compound, symmetry, method, remark, result
cubic BaMoO3(100) contact on tetragonal Ca3BN3(100), -, ML-r²SCAN+rVV10 with HSE06 band edges, this method failed a lab check, electron injection barrier 0.5 eV
Mg4Se3S, Pmn21, ML-r²SCAN and r²SCAN+rVV10, -, total (electronic + ionic) dielectric constant 7
amorphous titanium silicon aluminum oxide (Ti0.41Si0.31Al0.28O1.86), -, ML-r2SCAN meta-GGA, a learned potential made the glass, static dielectric constant 11
ZrO2-terminated BaZrO3(001) (cubic perovskite type) with a TiAl(101) overlayer, -, ML-r²SCAN+rVV10, this method failed a lab check, work of separation (WoS) 1.4 J m-2